At the ML-r2SCAN meta-GGA level, tetragonal Mg2NiCu5 in P4/mmm, #123 shows a predicted band-gap energy of 0.00 eV.
According to ML-r²SCAN+U+rVV10, monoclinic Co2(SeO3)F2 in P21/m, #11 has a predicted band-gap energy of 3.49 eV.
At the ML-r2SCAN meta-GGA level, rhombohedral ZrTi8Si7SnRu5 in R-3, #148 shows a predicted band-gap energy of 0.00 eV.
According to ML-r²SCAN+rVV10, triclinic C32H32Br2N4Mg in P-1, #2 has a predicted band-gap energy of 2.47 eV.
At the ML-r2SCAN meta-GGA level, tetragonal Pb4Lu2O7 in P-42m, #111 shows a predicted band-gap energy of 2.08 eV.
At the ML-r2SCAN meta-GGA level, orthorhombic CuMgAlTe3 in C2221, #20 shows a predicted band-gap energy of 1.83 eV.
According to ML-r2SCAN meta-GGA, tetragonal BiScF6 in P42/m, #84 has a predicted band-gap energy of 5.49 eV.
According to ML-r²SCAN+rVV10, monoclinic Pt2RhTe6 in C2/m, #12 has a predicted band-gap energy of 0.00 eV.
At the ML-r²SCAN+rVV10 level, triclinic Au2VBi in P-1, #2 shows a predicted band-gap energy of 0.00 eV.
According to ML-r²SCAN+U, cubic Li2MgMn3O8 in P4332, #212 has a predicted band-gap energy of 2.59 eV.
According to ML-r2SCAN meta-GGA, hexagonal Nb4ZnInC2 in P-6m2, #187 has a predicted band-gap energy of 0.00 eV.
According to ML-r²SCAN+rVV10, SnO2Te2Cl8 in C2/c has a predicted band-gap energy of 3.20 eV.